A fitted model's guesses for real and hypothetical materials (not first-principles results)

When a H<sub>i</sub> center in Bi<sub>4</sub>Cu<sub>3</sub>La<sub>3</sub> [I-43d, #220] is calculated with an ML model of the study of a defect (r²SCAN+rVV10, against HSE06's band edges) (remark: further charges may be stable), the defect's formation energy in mid-gap, under the growth that favours it is 1.35 eV.
We ran an ML model of a dielectric-dependent hybrid with spin–orbit coupling on the BaHf<sub>0.75</sub>Ti<sub>0.25</sub>O<sub>3</sub>–LaSc<sub>0.25</sub>In<sub>0.75</sub>O<sub>3</sub> heterointerface, strained to SrTiO<sub>3</sub> (001) (remark: this method failed a lab check) and found that its hole barrier from the first layer into the second is -0.34 eV.
When B<sub>3</sub>LaNiO<sub>7</sub> [Cmme, #67] is calculated with ML-r²SCAN, the bulk modulus is 208 GPa.
We ran an ML model of the study of adsorption in HSE06+D4 (starting from r²SCAN's structures) on a (0001)-oriented surface of Fe<sub>3</sub>GeU<sub>2</sub> [P6<sub>3</sub>/mmc, #194] and found that its adsorption energy of H by HSE06+D4 is -0.82 eV.
We ran ML-r²SCAN on amorphous Co81B8Fe4Ti7 (remark: a learned potential made the glass) and found that its density is 8.28 g/cm³.
We ran an ML model of a calculation of effective masses (r²SCAN on HSE06's structure, without spin-orbit coupling) on AlNaO<sub>4</sub>Pt [Imma, #74] and found that its mean hole mass is 2.22 mₑ.
When Bi on Se's site in YSeF [P21/m] (in the growth that favours it most) is calculated with ML-r²SCAN with HSE06 band edges (remark: further charges may be stable), the formation energy with Fermi level in mid gap is 1.75 eV.
We ran ML-r²SCAN with HSE06 band edges on Pt7Cu on AlGaAs2(001) (remark: this method failed a lab check) and found that its electron barrier is 0.98 eV.
When silicon aluminum magnesium indium oxide glass (Al/(Si+Al+Mg+In) = 0.27, Mg/(Si+Al+Mg+In) = 0.23, In/(Si+Al+Mg+In) = 0.22) is calculated with ML-r²SCAN+rVV10 (remark: a learned potential made the glass), the formation energy is -2.76 eV/atom.
We ran an ML model of the study of a defect (r²SCAN+rVV10, against HSE06's band edges) on interstitial Fe in Ca3In2P4 [Pnnm] (remark: further charges may be stable) and found that its defect's formation energy in mid-gap, under the growth that favours it is 2.05 eV.
We ran ML-r²SCAN+rVV10 with HSE06 band edges on ML GaSe contacted by WSi<sub>2</sub>(110) (remark: this method failed a lab check) and found that its electron barrier is 0.68 eV.
When a Si<sub>i</sub> center in BPSi<sub>2</sub> [Pna2<sub>1</sub>, #33] is calculated with ML-HSE06 (remark: further charges may be stable), the transition level above valence band (0/-1) is 1.08 eV.